ML-DFT (r2SCAN) predicts that Ca4In3Sn in No. 123 has an E_form of -0.59 eV per atom.
ML-DFT (r2SCAN) gives Y3GaGe2 in No. 123 an E_form of -0.78 eV per atom.